Surrogate-model predictions for possibly hypothetical materials (not calculations).

When a (10-1)-oriented monoclinic Sb2Te3 surface (space group C2/m, No. 12) (from the bulk band edges) is calculated with ML-HSE, the E_vac − E_VBM is 4.81 eV.